* Zn2Cu7Ag2N3 in P63mc: ML-r2SCAN ρ × λ (best axis) 21.8 ×10⁻¹⁶ Ω m²
* Al6Lu17MnO36 in P1: ML-r2SCAN longitudinal piezoelectric g constant maximised over direction 24 mV m/N
* In0.4375Ga0.5625As/Al0.1875Ga0.8125As0.75Sb0.25 grown on InAs(001): ML-HSE06 with spin–orbit coupling estimated bandgap of Al0.1875Ga0.8125As0.75Sb0.25 0.434 eV
* FeGa2(AsO4)3 in C2: ML-r2SCAN+U phonon free energy F_ph(298 K) 46 meV per atom